Estimates, from a fitted model

ML-estimated thermal conductivity [W/(m K)]:
TmCuTe2 (P-421m, No. 113) | 1.44
Mo0.94Ta0.06Te2 | 10.7
Sn2TeS3 | 2.25
Al4Ga2O9 | 10.2
LiHf2GaMo4O18 | 2.20
InSiSe3 (P-3, No. 147) | 1.30
SrFCl0.62Br0.38 | 1.50
Cu3NbS3.51Se0.49 | 2.84
Mg3Si2Te6 | 1.94
NbPdBi (F-43m, No. 216) | 4.09
Ca0.94Mg0.06CO3 | 2.39
TeF | 2.11
EuY2Te4 (Pnma) | 1.04
Rb2PbN2Cl2O6 | 0.63
RbLu(WO4)2 | 2.71
Sb0.9As1.1 (R3m, No. 160) | 7.3
TmBr3 | 1.31
NaAg3Se2 | 0.356
MoV3O2F17 | 1.20
BaFe2As0.33P1.67 | 3.40
Zr0.8Ti0.2CoSb | 11.6
Li0.97Ag0.03InSe2 | 3.47
Cs0.3K0.7O1.87 | 1.10
HfSiNi | 7.5